Neural-network predictions for real and hypothetical materials (not simulated directly)

ML-r²SCAN+rVV10 run on S3H14F5N [P-1] finished: electron density-of-states effective mass = 0.77 m_0
ML-r²SCAN+rVV10 run on P10H8Br2CdN2 [#15] finished: electron density-of-states effective mass = 2.40 m_0
ML-r²SCAN+U run on TiZn3Co4O12 (titanium zinc cobalt oxide) [#204] finished: electron density-of-states effective mass = 3.2 m_0
ML-r²SCAN run on Tl2MnHf2Se6 (thallium manganese hafnium selenide) [#12] finished: electron density-of-states effective mass = 2.20 m_0
ML-r²SCAN+U run on MoBaP2O8 [#15] finished: electron density-of-states effective mass = 9.5 m_0
ML-r²SCAN+rVV10 run on Hf6H15ClN4O2 [P1] finished: electron density-of-states effective mass = 3.8 m_0
ML-r²SCAN+rVV10 run on C5H3NI2 [#42] finished: electron density-of-states effective mass = 4.7 m_0
ML-r²SCAN run on ordered SrMo0.5W0.5O4 [#166] finished: electron density-of-states effective mass = 4.7 m_0
ML-r²SCAN+rVV10 run on C6H5ClB6 [#7] finished: electron density-of-states effective mass = 4.3 m_0
ML-r²SCAN+rVV10 run on K3Y2LaSe6 (potassium yttrium lanthanum selenide) [#12] finished: electron density-of-states effective mass = 1.33 m_0
ML-r²SCAN run on TmSc2CrAg2S7 [P2/m] finished: electron density-of-states effective mass = 2.21 m_0
ML-r²SCAN+U run on IrCrSbO6 [#102] finished: electron density-of-states effective mass = 8.4 m_0